Machine-learning estimates, not calculations

## rock-salt MgO, Lu on the Mg site next to Sr at a Mg site
surrogate HSE06 results
remark: shallow levels aren't counted
transition level above valence band (+1/0): 6.3 eV

## 2H-WSe2 in P63/mmc, F-on-Se substitution and a single Ag atom replacing W on neighbouring sites
ML-predicted HSE06 results
remark: shallow levels aren't counted
E_C − ε(-1/-2): 0.5 eV

## diamond cubic silicon, nickel interstitial complexed with a vanadium interstitial
ML-HSE06 hybrid DFT results
remark: shallow levels aren't counted
transition level above valence band (+1/0): 0.89 eV

## HfO2 in Pca21, C_O-W_Hf complex
surrogate HSE06 results
remark: shallow levels aren't counted
transition level above valence band (-6/-8): 6.02 eV

## baddeleyite (ZrO2), sulfur on the oxygen site paired with an oxygen atom at an interstitial site
ML-estimated HSE06 results
remark: shallow levels aren't counted
+4/+2 charge-state transition energy above the VBM: 1.59 eV

## C in Fd-3m, Zr_C + V_C complex carrying total charge -2, diamond-cubic
ML-estimated HSE06 results
migration barrier: 9.39 eV

## alpha-quartz GeO2 in P3121, Cd occupying one Ge site and a vacancy on the Ge sublattice side by side
surrogate HSE06 results
energy released by the reaction Cd_Ge(-1) + v_Ge(0) → Cd_Ge–v_Ge(-1): 2.09 eV

## rutile (TiO2), substitutional Li on the Ti sublattice beside substitutional Al on the Ti sublattice
ML-estimated HSE06 results
binding energy in the neutral charge state: 0.51 eV

## ZnS in F-43m, Si hopping via vacancies, zinc-blende, on Zn's site, paired with a vacancy of Zn, charge 0
ML-r2SCAN results
migration energy: 2.06 eV

## wurtzite aluminium nitride, complex of Sc substituting for Al and vanadium at an interstitial site
estimated HSE results
association energy ((Sc$_{Al}$–vanadium$_{i}$)$^{3+}$ formed from Sc$_{Al}^{0}$ + vanadium$_{i}^{3+}$, energy released on pairing): 0.17 eV

## 4H-SiC, Al on Si's site next to interstitial Ni
ML-estimated HSE06 results
remark: shallow levels aren't counted
+1/0 level, VBM-referenced: 0.65 eV

## cubic BAs in F-43m, Cu replacing a B atom next to a K atom occupying a B site
estimated HSE06 results
fixed-charge binding energy (q = 0): 0.83 eV

## alpha-quartz SiO2, single H interstitial immediately neighbouring one Ba atom in place of a host Si atom
ML-estimated HSE06 results
remark: shallow levels aren't counted
ε(+2/+1) above the valence band maximum: 0.27 eV

## rhombohedral LaAlO3, manganese replacing a lanthanum atom beside an iron atom occupying an aluminum site
ML-HSE06 results
binding energy for all-neutral constituents: 0.32 eV

## α-Al2O3, Na-on-Al substitution with one K atom in an interstitial position as its nearest neighbour
surrogate HSE06 results
binding energy for E_F pinned at the valence band's top: 0.12 eV

## HfZrO4 in Pc, Ta on Hf's site next to Ti on Hf's site, an ordered alloy
surrogate HSE06 results
remark: shallow levels aren't counted
thermodynamic charge transition level (+2/+1) from the valence band: 0.41 eV

## zinc-blende GaP in F-43m, Li replacing a Ga atom beside In at a Ga site
ML-HSE06 results
binding energy (positive if they attract) (between neutral defects): 0.1 eV

## CdTe in F-43m, Cr interstitial in charge state 0, zinc-blende
estimated r2SCAN results
kinetic barrier to long-range diffusion: 0.58 eV

## beta-Ga2O3 in C2/m, nearest-neighbour configuration of Zn substituting for Ga and one P atom in place of a host Ga atom
ML-estimated HSE06 results
remark: shallow levels aren't counted
transition level below conduction band (+2/+1): 3.79 eV

## zinc-blende GaAs, La on Ga's site next to Si on As's site
estimated HSE06 results
complex binding energy with E_F at the valence band's top: 0.17 eV

## tetragonal SrTiO3 in I4/mcm, complex of Be substituting for Sr and C on the O site
estimated HSE06 results
remark: shallow levels aren't counted
transition level below conduction band (+4/+2): 0.61 eV

## zinc-blende SiGe, C at a site normally held by Si as a nearest neighbour of the Ge_i defect, an ordered alloy
surrogate HSE06 results
remark: shallow levels aren't counted
+2/0 level relative to the VBM: 0.43 eV

## zinc-blende AlAs, substitutional Li on the Al site immediately neighbouring one Ge atom in place of a host Al atom
ML-HSE06 results
remark: shallow levels aren't counted
+1/0 ionization level above the VBM: 0.07 eV

## rutile SnO2 in P42/mnm, Cd on Sn's site next to Zr on Sn's site
ML-estimated HSE06 results
remark: shallow levels aren't counted
0/-1 ionization level above the VBM: 0.88 eV